Machine-learning estimates, not calculations

1. film of Bi2MgO6(100) on SiO2(001) [P4_12_12]: ML-r²SCAN+rVV10 W_sep 2.3 J m-2
2. Cmcm NbB(010) on Pa-3 PdSb2(110): ML-r²SCAN+rVV10 W_sep 3.5 J m-2
3. I41/amd YSi2(103) on Pm-3m VRh3(100): ML-r²SCAN+rVV10 W_sep 4.6 J m-2
4. film of CrO2(100) on LaNi2(110): ML-r²SCAN+rVV10 W_sep 3.8 J m-2